Neural-network predictions (not simulated directly).

| crystal | symmetry | case | method | remark | result |
|---|---|---|---|---|---|
| Ru₂K₄OF₁₀ | I4/mmm, #139 | - | ML-r²SCAN+rVV10 | - | bulk modulus B_0 41.8 GPa |
| AuSn₄ (010) with an In (101) overlayer | - | - | ML-r²SCAN+rVV10 | this method failed a lab check | work of separation W_sep 0.99 J/m² |
| RhRu₂Ba₂F₁₂ | P-1, #2 | - | ML-r²SCAN | - | bulk modulus B_0 57 GPa |
| In₂CaSe₄ | Cmcm, #63 | (130) facet, from the bulk band edges | ML-r²SCAN+rVV10 | - | valence band maximum below the vacuum level 5.33 eV |
| Ti₂Cu₃/Si (100) stack, with Pd segregated at the interface | - | - | ML-r²SCAN | - | interface energy per unit area -0.34 J/m² |
| CaIn6Sn6Pt8Au8 | P-3m1 | - | ML-r²SCAN | - | predicted bandgap 0.00 eV |
| single-layer PdS₂ supported on NbC (100) | - | - | ML-r²SCAN+rVV10 with HSE06 band edges | this method failed a lab check | electron injection barrier 0.56 eV |
| Sc₂₃MnY₈O₄₈ | P1, #1 | - | ML-HSE06 | - | predicted bandgap 3.32 eV |
| CoSi/CdS (10-10) stack | - | - | ML-r²SCAN | - | interface energy per unit area 1.91 J/m² |
| IrFe₂Ga₁₂Mg₆ | Pm, #6 | - | ML-r²SCAN | - | predicted bandgap 0.00 eV |
| amorphous Si₁₈.₈Sc₁₆.₂Al₂.₆O₅₅.₅N₆.₉ | - | - | ML-HSE06 | a learned potential made the glass | predicted electronic band gap taking tail states into account 4.71 eV |
| VMn₆Ti₉Se₂₀ | P3m1, #156 | - | ML-r²SCAN | - | formation energy -1.18 eV atom⁻¹ |
| VAu2 on SiGe(110) | - | - | ML-r²SCAN with HSE06 band edges | this method failed a lab check | electron injection barrier 0.79 eV |
| Sc(IO3)3 | Cc | - | ML-r²SCAN | - | high-frequency dielectric constant 3.85 |
| amorphous Si-Y-Ta-O (cation ratio Si:Y:Ta = 41:39:20) | - | - | an ML model of a learned potential | - | ρ 4.67 g/cm3 |
| amorphous Fe64B17Ga13Zr6 | - | - | ML-r²SCAN | a learned potential made the glass | per-atom formation energy -0.02 eV atom⁻¹ |
| Zn (0001) on Zr-terminated orthorhombic perovskite-structured CaZrO₃ (010) | - | - | ML-r²SCAN+rVV10 | this method failed a lab check | work of separation W_sep 0.79 J/m² |
| Cd₅Se₄S | I-4m2, #119 | neutral vacant sulfur site (Va_S), under sulfur-rich conditions | ML-r²SCAN | - | ΔE_f 2.96 eV |
| C₅F₃ClO₂ | P2₁/c, #14 | - | ML-r²SCAN+rVV10 | - | valence-band hole effective mass 6.7 m₀ |
| AlNaRb₂P₂ | Ibam, #72 | (011) facet, from the bulk band edges | ML-HSE06 | - | valence band maximum below the vacuum level 3.69 eV |
| InZn₁₆Sc₆Zr | Imma, #74 | (121) facet | an ML model of the study of adsorption in HSE06+D4 (starting from r²SCAN's structures) | - | energy change on sulfur adsorption using the HSE06 hybrid functional with Grimme's D4 dispersion -3.10 eV |
| Ru₂Na₃Cl₉ | P6₃/mmc, #194 | - | ML-r²SCAN+rVV10 | - | valence-band hole effective mass 7.0 m₀ |
| Sn₂Cu₂MgBa | P-3m1, #164 | - | ML-r²SCAN | - | formation energy -0.35 eV atom⁻¹ |
| amorphous Si26Bi22S44Te8 | - | - | ML-r²SCAN with HSE06's shift | a learned potential made the glass; this method failed a lab check | predicted optical band gap (Tauc) 1.38 eV |